Approximate values: calculated results with some random noise added.

For reference, the approximate r²SCAN+rVV10 with HSE06 band edges hole Schottky barrier for Pnma TiB(001) on Fd-3m ZnGa2O4(100) (remark: this method failed a lab check: a barrier's change between two metals on one substrate) is 4.29 eV.
If approximate HSE06 is used for N on O's site next to Ta on Zr's site in monoclinic ZrO2 (P21/c), the resulting pair binding energy (energy cost of separating the pair) for N_O⁺⁴ + Ta_Zr⁺¹ -> (N_O-Ta_Zr)⁺⁵ is -0.57 eV.
Entry for a HfSSe/MoSe₂ heterobilayer: approximate r²SCAN+rVV10 with HSE06 band edges conduction band offset ΔEc (positive if lower in MoSe₂) = about -1.01 eV.
Property: maximum E_saddle among steps that move the dopant; system: diffusion of the Al_Hf-V_Hf complex in orthorhombic hafnium(IV) oxide (HfO₂) (Pca2₁, polar orthorhombic, -5 charge state) (remark: The guest and the vacancy have formal charges of one sign, so they may repel, and be kept together only by the definition); approximate r2SCAN value: 1.64 eV.
The approximate r²SCAN+rVV10 with HSE06 band edges prediction for the valence band offset ΔEv (positive if lower in YPO₄) of a NbO₂(100) (I4₁/a)/YPO₄(100) (I4₁/amd) junction is about 4.02 eV.
The table lists the approximate HSE06 segregation energy E_seg from the GaAs interior for a substitutional Mn impurity (Ga or In site) at the In₀.₅Ga₀.₅P/GaAs(001) interface (areal density 1.56 × 10¹⁴ cm⁻²) as about -0.23 eV.
In the approximate r²SCAN (VASP, relaxed, force limit: 0.01) description of As for Si in plane 2 (site 4, with 3 Ti and 3 Si as neighbours) at a contact of amorphous Ti0.50Si0.50 on Si, sample 17, the electron SBH shift is -0.13 eV.
Approximate r²SCAN+rVV10 with HSE06 band edges valence band offset ΔEv (positive if lower in HfO₂) for a LaP(100) (Fm-3m)/HfO₂(111) (Fm-3m) junction: 3.44 eV.
The approximate r2SCAN number for the segregation energy E_seg from the Si₀.₅Ge₀.₅ interior of Sb_Ge or Sb_Si at the Si₀.₅Ge₀.₅/Ge(001) heterointerface (areal density 0.78 × 10¹⁴ cm⁻²) (remark: the alloy is an ordered stand-in) is about 0.10 eV.
For diffusion of the N_O-V_O complex in magnesium monoxide (MgO) (+1 charge state), the maximum E_saddle among steps that move the dopant at the approximate r2SCAN level of theory is 2.2 eV.
Method: approximate r²SCAN+rVV10 with HSE06 band edges; property: valence band offset ΔEv (positive if lower in GeO₂); structure: a PbS(100) (Fm-3m)/GeO₂(100) (P4₂/mnm) junction; value: 3.72 eV.
When diffusion of the F_O-V_O complex in trigonal silicon(IV) oxide (SiO₂) (P3₂21, α-quartz, +1 charge state) (remark: r2SCAN's barrier changed by +0.31 eV from the smaller supercell to the larger, so it may not be converged in the cell's size; The r2SCAN search in 72 sites also met a path whose top is at only about 4.1 eV; At the highest saddle the closed shell isn't the lowest electronic state) is treated with approximate HSE06, the energy barrier for three-dimensional migration is 5.12 eV.
Our approximate r2SCAN estimate of the segregation energy E_seg from the GaAs interior for Cu in an interfacial interstitial site of the GaAs/Ge(001) heterostructure (areal density 1.55 × 10¹⁴ cm⁻²) (remark: another sort of site lies lower) is -0.3 eV.
When a substitutional Mn impurity (Ga or In site) at the In₀.₅Ga₀.₅P/GaAs(001) interface (areal density 1.56 × 10¹⁴ cm⁻²) is treated with approximate r2SCAN, the segregation energy E_seg from the GaAs interior is about -0.23 eV.
Density functional theory with approximate r2SCAN puts the unrelaxed W_sep for a film of largely disordered Pb₃Ir on a-Al₂O₃, with 4.5 interfacial O atoms per nm² (remark: a learned potential made the glass) at about 1.57 J m-2.
